Within ML-RPBE, the (001) facet of MgPt3 (#139) is found to have an E_ads(H) from RPBE of -0.43 eV.

Within ML-DFT (r2SCAN), Al2Sn(SbO3)2F2 (#141) (at 300 kelvin) is found to have a lattice contribution to thermal conductivity in the isotopically pure limit of 3.5 W/(m K).